These calculated values have been blurred a little, so none is exact.

The approximate r2SCAN meta-GGA number for the 3D migration barrier of Mg diffusing interstitially in zinc-blende ZnS (F-43m, cubic, +2 charge state) is about 0.8 eV.
For the 3D migration barrier for vacancy-mediated Mo diffusion on the Ru sublattice in elemental ruthenium, the approximate r2SCAN meta-GGA value is 2.23 eV.
Using approximate HSE06 hybrid DFT, we find that the 3D migration barrier for Zr diffusing interstitially in bixbyite yttrium sesquioxide (Ia-3, cubic, +2 charge state) (remark: If the spin changes on the way, to 2 unpaired electrons, the barrier in r2SCAN could be as low as 2.01 eV; If the spin changes on the way, to 2 unpaired electrons, the barrier in HSE06 could be as low as 1.94 eV) is about 2.2 eV.
Checked the approximate r2SCAN meta-GGA 3D migration barrier for K migration by the interstitial mechanism in GaP (F-43m, zinc-blende, charge +1) and got about 1.3 eV.
This section concerns Ru diffusing interstitially in rutile titanium(IV) oxide (P4_2/mnm, tetragonal, +4 charge state, unpaired electrons: 2) (remark: r2SCAN's barrier changed by -0.53 eV from the smaller supercell to the larger, so it may not be converged in the cell's size), whose migration barrier within the (0 0 1) plane in approximate r2SCAN meta-GGA is 1.30 eV.
